Estimates, from a fitted model

ML-estimated longitudinal sound velocity [km/sec]
Hf<sub>0.94</sub>La<sub>0.06</sub>, 3.58
La<sub>3</sub>AgOsS<sub>7</sub>, 4.31
I-42d ZnSiSb2, 4.46
Se<sub>0.89</sub>Ag<sub>2</sub>S<sub>0.11</sub>, 3.03
Ba<sub>2</sub>TcO<sub>4</sub>, 5.3
Al<sub>3</sub>Ni, 7.1
H4BrCl3, 2.57
TeNiSb, 4.33
Ba0.92Rh4Sb6.02Sn5.98, 4.41
CuBiWO, 3.48
I4/mcm BaLa2CoTe5, 3.38
Ba0.92Ni4Sb8.73Sn3.27, 4.21
Cr2NiSe4, 4.33
Sb4Se3, 3.23
C<sub>0.01</sub>Hf<sub>0.99</sub>, 3.75
Pnnm Nb<sub>0.6</sub>Ta<sub>10.4</sub>Ni<sub>2</sub>Se<sub>8</sub>, 3.81
Zn<sub>2</sub>GeH<sub>2</sub>Se<sub>5</sub>, 3.55
Ag<sub>6</sub>SnGe<sub>6</sub>O<sub>17</sub>, 4.71
Cmmm Nb7O6C3, 7.6
V<sub>0.96</sub>W<sub>0.04</sub>, 5.8
FeRh<sub>2</sub>, 5.6
C6Br6, 2.60
Ba<sub>0.42</sub>Ni<sub>4</sub>Sb<sub>7.52</sub>Sn<sub>4.48</sub>, 4.25
CaSr<sub>2</sub>Ge<sub>3</sub>O<sub>9</sub>, 5.8
Rb4W21S25, 3.27
YbRu2P2, 5.3
Zr<sub>0.02</sub>Ti<sub>0.98</sub>O<sub>2</sub>, 8.9